Properties predicted by machine learning for materials that may not exist (not calculations).

- Zr₂Mn₃Ga (space group P6₃/mmc): ML-r2SCAN meta-GGA resistivity ρ at 300 K 89 uOhm cm